Read every value below as a machine-learned estimate of what the stated method would give, not as a calculation or measurement. Some random noise has been added.

With the ML-r2SCAN functional, the segregation energy per dopant atom for Au at an interstitial site at an interface site in the ZrVSi/Si(001) stack (remark: an idealized interface) works out to about -1.50 eV.
Within ML-r2SCAN, the dopant segregation energy (positive if the dopant prefers the semiconductor interior to every interface site) for Al substituting for Si at an interface site in the Rh/Si(111) stack (remark: an idealized interface) comes to -1.59 eV.
In the ML-r2SCAN description of W at an interstitial site at the interface of amorphous Hf0.6Mg0.4O1.6 on Si(001) (remark: an idealized interface; a learned potential made the glass), the segregation energy (dopant energy at the best interface site minus that inside the semiconductor) is -0.12 eV.
The ML-r2SCAN value of the best-site segregation energy (interface minus semiconductor interior) for an interstitial W atom at the plane of contact between YGe and Si(110) (remark: an idealized interface) is about -3.10 eV.
We consider the vanadium interstitial where amorphous SnO2 meets Si(001) (remark: an idealized interface; a learned potential made the glass), for which the ML-r2SCAN interfacial segregation energy is about -2.5 eV.
The ML-r2SCAN data give the bulk-to-interface transfer energy (dopant energy at the best interface site minus that in the semiconductor) for interstitial Fe sitting between the Er film and the Si(001) surface (remark: an idealized interface) as -2.28 eV.
In the case of an interstitial Mo atom at the Si(001) face beneath a layer of Sc (remark: an idealized interface), the segregation energy per atom (most stable interface position minus a position inside the semiconductor) from ML-r2SCAN is about -2.4 eV.
The segregation energy (final minus initial energy as the dopant leaves the semiconductor interior for the best interface site) for Sb occupying one Si site at the interface between Ni2Ga3 and Si(001) (remark: an idealized interface), according to ML-r2SCAN, is -0.7 eV.
For one Au atom in an interstitial position where LaGe (relaxed from COD 7222537) meets SiGe(110) (remark: an idealized interface), the solute segregation energy (energy with the dopant at its preferred interface site less that with it in the semiconductor) expected from ML-r2SCAN is -3.1 eV.
Density functional theory with ML-r2SCAN puts the interfacial segregation energy for a substitutional Sn atom at the interface that SiGe(001) forms with amorphous Al0.6Hf0.4O1.7 (remark: an idealized interface; a learned potential made the glass) at -0.72 eV.
According to ML-r2SCAN, the dopant segregation energy for Se occupying one Ge site at the interface between Zr2Si and Ge(001) (remark: an idealized interface) equals -2.47 eV.
The segregation energy (energy change on moving the dopant from inside the semiconductor to its most stable interface site) that ML-r2SCAN assigns to substitutional Zn on the Si site in the interfacial region of NbAu2/Si(111) (remark: an idealized interface) is -1.71 eV.
The table lists the ML-r2SCAN segregation energy (minimum dopant energy over interface sites minus its energy within the semiconductor) for a single Se atom replacing Si at the Si(001) face beneath a layer of Rh2Ge (Co2Si type) (remark: an idealized interface) as -2.2 eV.
For the amorphous AlO1.29N0.14/Si(001) heterointerface hosting a single Sb atom replacing Si (remark: an idealized interface; a learned potential made the glass), the dopant segregation energy (positive if the dopant prefers the semiconductor interior to every interface site) at the ML-r2SCAN level of theory is -0.7 eV.
The ML-r2SCAN number for the segregation energy of interstitial Mo at the junction of Pd (fcc) and SiGe(110) (remark: an idealized interface) is -2.5 eV.
Our ML-r2SCAN estimate of the interfacial dopant segregation energy for the Ta_i defect in the interfacial region of Cr3Si (A15)/Si(110) (remark: an idealized interface) is about -2.84 eV.
The ML-r2SCAN data give the segregation energy (energy change on moving the dopant from inside the semiconductor to its most stable interface site) for the Ta_i defect at the interface of Ti on SiGe(001) (remark: an idealized interface) as about -3.20 eV.
Result for the LaGe (relaxed from COD 7222537)/Si(111) heterointerface hosting C at an interstitial site (remark: an idealized interface), ML-r2SCAN level, segregation energy (final minus initial energy as the dopant leaves the semiconductor interior for the best interface site): -2.5 eV.
